## Ba2CaBi2 in P1
ML-r2SCAN and r2SCAN+rVV10 results
total (electronic + ionic) dielectric constant: 17.2

## Ti3AlB4 in P-62m
ML-r2SCAN results
αV/3 at 300 K: 6.6 ×10⁻⁶ K⁻¹

## non-crystalline Si0.764N0.236:H (11 at.% H, 2.304 g/cc)
ML-r2SCAN results
remark: a learned potential made the glass
static dielectric constant: 13.3

## rhombohedral BiLa3K4O8 in R-3m, missing O atom, defect formation energy minimized over growth conditions
ML-r2SCAN with HSE06 band edges results
remark: further charges may be stable
formation energy ΔEf with the Fermi level at the center of the bandgap: 2.17 eV

## CuNb3VS8 in R3m
ML-r2SCAN+rVV10 results
ΔEf: -1.15 eV/atom

## In2Sn2Se5 in P321
ML-r2SCAN+rVV10 results
ΔEf: -0.52 eV/atom

## fcc Cu, cobalt dissolved at low concentration
ML-r2SCAN results
enthalpy of dissolution of the solute from its elemental form: 0.53 eV

## interface between TiN(001) and WO3(001)
ML-r2SCAN+rVV10 with HSE06 band edges results
Schottky barrier Φn: 0.10 eV

## In0.625Al0.375As0.9375Sb0.0625/InAs heterojunction grown on In0.375Ga0.625As(110)
ML-HSE06 + spin-orbit coupling results
remark: this method failed a lab check
valence band offset of In0.625Al0.375As0.9375Sb0.0625 with respect to InAs: -0.21 eV

## tetragonal Al2Ba6O9 in I4/m
ML-r2SCAN results
ε∞ (r2SCAN): 3.62

## tetragonal GeReO4 in I4, calculated at 300 K
ML-r2SCAN results
lattice thermal conductivity κl in the absence of isotopic disorder: 20.7 W/m-K

## Pt4GaAs3 in Cmc21, (010) surface
ML-r2SCAN results
surface energy per unit area: 0.85 J/m2

## P212121 ZnO2H2(001) on Pmc21 AlInN2(010) [wurtzite (10-10)]
ML-r2SCAN+rVV10 with HSE06 band edges results
valence band offset of ZnO2H2 with respect to AlInN2: -1.62 eV

## Ac2ZnCoO6 in R-3
ML-r2SCAN+U results
hole effective mass mh*: 1.32 m0

## a-SiO2/a-HfO2 heterostructure with a ternary oxide interlayer of 75 cation% Ti and 25 cation% Zr
ML-r2SCAN results
remark: a learned potential made the glass; this method failed a lab check; the HfO2 is largely crystalline
Vth change: -0.066 V

## tetragonal GaZn3Ni4 in P4/mmm
ML-PBEsol results
resistivity ρ at 300 K: 5.7 uOhm cm

## rhombohedral Zr5Ga2N3 in R-3m, (01-12) face
ML-RPBE results
C adsorption energy (RPBE): 1.94 eV

## NbSi2/AlGaN2(000-1) Schottky junction
ML-r2SCAN results
interface energy per unit area: 1.66 J/m2

## triclinic Cr4Ca2GeSe10 in P-1
ML-r2SCAN+rVV10 results
me*: 1.36 m0

## non-crystalline tellurium silicon germanium oxide (Te0.46Si0.31Ge0.23O2)
ML-r2SCAN with HSE06's shift results
remark: a learned potential made the glass; this method failed a lab check
estimated band gap energy by the Tauc method: 3.93 eV

## KTaO3/SrSnO3 heterojunction grown on PbSn0.5Ti0.5O3(001)
an ML model of a dielectric-dependent hybrid + spin-orbit coupling results
remark: this method failed a lab check
conduction band offset of SrSnO3 with respect to KTaO3: 0.20 eV

## orthorhombic ordered MgTe0.75S0.25 in Pmn2_1
ML-r2SCAN results
K0: 41.8 GPa

## Ir3Sc/a-ZrO2
ML-r2SCAN results
remark: a learned potential made the glass
unrelaxed work of separation: 3.50 J/m2

## interface between Au(001) and Sc2O3(110)
ML-r2SCAN+rVV10 with HSE06 band edges results
Schottky barrier Φn: 3.09 eV